# Neural-network predictions for real and hypothetical materials (not calculations)

When SrZn2As2(0001) with a Ca2AsI(0001) overlayer is calculated with ML-r²SCAN+rVV10 (remark: this method failed a lab check), the work of interfacial separation is 0.23 J/m².